Compound  Space group  Case  Theory  Remark  Valence band maximum below the vacuum level [eV]
orthorhombic Pt2TiO6(010) surface  No. 60  from the bulk band edges  ML-DFT-HSE06  -  7.80
tetragonal PrNdY2O6(001) surface  No. 81  from the bulk band edges  ML-DFT-HSE06  4f levels left out  5.71
hexagonal Y3MgAlS7(21-31) surface  No. 173  from the bulk band edges  ML-DFT-r2SCAN  -  6.15
monoclinic barium germanate(110) surface  No. 15  from the bulk band edges  ML-DFT-HSE06  -  6.98